Estimated by a model fitted to DFT

Pb(111) on W2B(101) (CuAl2 structure)
functional: ML-predicted r²SCAN+rVV10
remark: this method has passed no lab check, and failed one on pairs that react
interface separation energy: 2.3 J m⁻²

Fm-3m Rh(111) on P6422 TaSi2(10-11)
functional: ML-predicted r²SCAN+rVV10
work of separation per unit area: 4.7 J m⁻²